Estimated by a model fitted to DFT

estimated HSE06 predicts that W substituting for Al adjacent to W on the Al sublattice in θ-Al2O3 has an energy gain upon W_Al(-1) + W_Al(-1) → W_Al–W_Al(-2) of 0.86 eV.
ML-estimated HSE06 gives Se on the C site paired with interstitial Cr in 4H-SiC a binding energy for Se_C(+1) + Cr_i(0) → Se_C–Cr_i(+1) of 1.01 eV.
estimated HSE06 predicts that B on Si's site next to Sc on Si's site in silicon has a binding energy (positive if they attract) (Fermi level at the conduction band's bottom) of -0.14 eV.
ML-HSE06 predicts that a Co interstitial paired with interstitial H in h-BN (P63/mmc) has an energy lowering upon pairing, Co_i(+2) + H_i(+1) → Co_i–H_i(+3) of -1.82 eV.
surrogate HSE06 predicts that Be on Ga's site next to Na on Ga's site in In0.5Ga0.5As, with In and Ga in alternate (001) planes (the real alloy is mostly random) has a binding energy of the neutral pair of 0.37 eV.
ML-HSE06 gives the nearest-neighbour pair of a single Hf vacancy and a single Hf vacancy in monoclinic HfO2 a binding energy of the pair in charge state -3 of 1.54 eV.
surrogate HSE06 gives the Ta_Zr-C_i pair in monoclinic ZrO2 an energy gain upon Ta_Zr(0) + C_i(-2) → Ta_Zr–C_i(-2) of 0.55 eV.
ML-estimated HSE06 gives a Ba_Al substitution next to a Se atom occupying a N site in wurtzite AlN (P63mc) a binding energy (positive if they attract) (between neutral defects) of 4.6 eV.
ML-predicted HSE06 predicts that the 1NN complex of an interstitial Na atom with F occupying one O site in beta-Ga2O3 (C2/m) has a binding energy (Fermi level at mid-gap) of -0.38 eV.
surrogate HSE06 gives a single Cu interstitial and C on the In sublattice on neighbouring sites in zinc-blende InP a complex binding energy, C_In(-1) + Cu_i(+1) → C_In–Cu_i(0) of 1.15 eV.
ML-estimated HSE06 predicts that the 1NN complex of substitutional Zr on the In site with a single P atom replacing O in InGaZnO4 (P2/m) (an ordered alloy) has an energy gain upon P_O(+5) + Zr_In(+1) → P_O–Zr_In(+6) of -1.37 eV.
estimated HSE06 predicts that substitutional Zn on the Si site immediately neighbouring Ge substituting for Si in beta-Si3N4 (P63/m) has a neutral-state association energy of 0.08 eV.
estimated HSE06 gives Mn on Ga's site next to Zn on Ga's site in wurtzite GaN a binding energy (positive if they attract) (between neutral defects) of 1.19 eV.
ML-predicted HSE06 gives an interstitial O atom next to the Cl interstitial in bixbyite In2O3 a neutral-state association energy of 0.37 eV.
ML-estimated HSE06 predicts that the nearest-neighbour configuration of substitutional Lu on the Sn site and B on the Sn sublattice in tetragonal rutile SnO2 has a neutral-state association energy of 1.43 eV.
estimated HSE06 gives substitutional B on the Ge site and Zn occupying one Ge site side by side in germanium a binding energy (Fermi level at the conduction band's bottom) of -0.6 eV.
ML-predicted HSE06 predicts that Ag at a site normally held by Si with the Mo-on-Si substitution as its nearest neighbour in hafnon, HfSiO4 has a fixed-charge binding energy (q = +1) of 0.89 eV.
ML-predicted HSE06 gives a single Re atom replacing C as a nearest neighbour of the Sn-on-C substitution in diamond (C) a charge-conserving binding energy for Re_C(-1) + Sn_C(0) → Re_C–Sn_C(-1) of 0.95 eV.
ML-predicted HSE06 gives S on O's site next to Sn on Zn's site in wurtzite ZnO a binding energy at E_F = the valence band's top of -0.19 eV.
surrogate HSE06 gives Ag on Ge's site next to Sb on Si's site in zinc-blende SiGe (F-43m) (an ordered alloy) a binding energy of the pair in charge state -1 of 1.02 eV.
estimated HSE06 predicts that the nearest-neighbour pair of the F_Te substitutional defect and Al occupying one Cd site in zinc-blende CdTe has a charge-conserving binding energy for Al_Cd(+1) + F_Te(+1) → Al_Cd–F_Te(+2) of -0.05 eV.
estimated HSE06 predicts that the V_O defect immediately neighbouring a single F interstitial in Hf0.5Zr0.5O2 in hafnia's polar orthorhombic form, with Hf and Zr in alternate (001) planes has a binding energy (positive if they attract) (v_O(+2) + F_i(0) → v_O–F_i(+2)) of 1.06 eV.
ML-HSE06 predicts that the Mo_W-Na_W pair in bulk 2H-WS2 has a binding energy with pair and constituents neutral of 0.09 eV.
ML-HSE06 predicts that Ga on the S site paired with a C atom at an interstitial site in bulk 2H-MoS2 has a fixed-charge binding energy (q = 0) of 1.51 eV.
ML-estimated HSE06 gives an extra Cl atom between lattice sites and a single Na interstitial side by side in hexagonal La2O3 (P-3m1) a binding energy associated with Cl_i(+1) + Na_i(+1) → Cl_i–Na_i(+2) of 0.11 eV.
ML-estimated HSE06 predicts that a single Ca atom replacing Ga paired with the P_Ga substitutional defect at nearest-neighbour distance in zinc-blende GaSb (F-43m) has a binding energy (positive if they attract) (Ca_Ga(-1) + P_Ga(0) → Ca_Ga–P_Ga(-1)) of 0.29 eV.